Task: estimate the ML-r2SCAN+rVV10 result for ordered Hg$_{0.5}$Cd$_{0.5}$S (space group R$\bar{3}$m).
Answer: in-plane electron effective mass m*$_{ab}$ 0.33 m₀

Q: What does ML-r²SCAN give for CsRb2Au3 (space group P4/mmm)?
A: The in-plane electron effective mass m*$_{ab}$ is 0.271 m₀.

Q: What does ML-r²SCAN give for BaPbIrO$_{6}$ (barium lead iridium oxide) (space group P$\bar{3}$1c)?
A: The in-plane electron effective mass m*$_{ab}$ is 2.15 m₀.

Q: What does ML-r²SCAN give for ScHf$_{3}$F$_{15}$ (scandium hafnium fluoride) (space group R$\bar{3}$c)?
A: The in-plane electron effective mass m*$_{ab}$ is 15.7 m₀.

Q: What does ML-r²SCAN give for CoAl$_{2}$PN$_{4}$ (space group I$\bar{4}$2m)?
A: The in-plane electron effective mass m*$_{ab}$ is 0.89 m₀.

Q: What does ML-r2SCAN+rVV10 give for Ac4BaSe7 (space group P-3m1)?
A: The in-plane electron effective mass m*$_{ab}$ is 0.60 m₀.

Task: estimate the ML-r²SCAN result for Na$_{2}$CaP$_{4}$O$_{12}$ (space group I$\bar{4}$).
Answer: in-plane electron effective mass m*$_{ab}$ 0.51 m₀

Q: What does ML-r2SCAN+rVV10 give for Ca$_{8}$Bi$_{5}$At (space group I$\bar{4}$)?
A: The in-plane electron effective mass m*$_{ab}$ is 0.94 m₀.

Task: estimate the ML-r2SCAN+rVV10 result for RbK2Au3P2 (space group R-3m, No. 166).
Answer: in-plane electron effective mass m*$_{ab}$ 0.210 m₀

Task: estimate the ML-r2SCAN+rVV10 result for Pb$_{3}$Mn$_{2}$Se$_{5}$ (lead manganese selenide) (space group I$\bar{4}$m2).
Answer: in-plane electron effective mass m*$_{ab}$ 0.47 m₀

Task: estimate the ML-r²SCAN result for Pb$_{4}$SnF$_{10}$ (lead tin fluoride) (space group R$\bar{3}$m).
Answer: in-plane electron effective mass m*$_{ab}$ 0.95 m₀

Task: estimate the ML-r²SCAN result for Cs$_{5}$Sr$_{2}$ScHgF$_{14}$ (space group P312).
Answer: in-plane electron effective mass m*$_{ab}$ 1.02 m₀